At the ML-r²SCAN+rVV10 with HSE06 band edges level, rhombohedral SrZrN2(10-14)/orthorhombic BaAu2P4(001) shows a valence offset (film less substrate) of -0.56 eV. At the ML-r²SCAN+rVV10 with HSE06 band edges level, tetragonal MgF2(100)/cubic Y3Al5O12(100) shows a valence offset (film less substrate) of -2.92 eV. At the ML-r²SCAN+rVV10 with HSE06 band edges level, M'-GdTaO4(010)/hexagonal BN(0001) (remark: 4f levels left out) shows a valence offset (film less substrate) of -1.82 eV. At the ML-r²SCAN+rVV10 with HSE06 band edges level, cubic ScNiBi(110)/orthorhombic Sc2Se3(001) shows a valence offset (film less substrate) of 1.23 eV. At the ML-r²SCAN+rVV10 with HSE06 band edges level, hexagonal WS2(0001)/cubic CrN(100) shows a valence offset (film less substrate) of -0.18 eV. At the ML-r²SCAN+rVV10 with HSE06 band edges level, monoclinic XeF4(10-2)/rhombohedral Sr2NI(0001) shows a valence offset (film less substrate) of -2.84 eV. According to ML-r²SCAN+rVV10 with HSE06 band edges, rhombohedral Ba2NF(10-14)/chalcopyrite-type CuPN2(101) has a valence offset (film less substrate) of 0.88 eV. At the ML-r²SCAN+rVV10 with HSE06 band edges level, γ-Bi2MoO6(110)/trigonal MgBr2(0001) shows a valence offset (film less substrate) of 1.06 eV.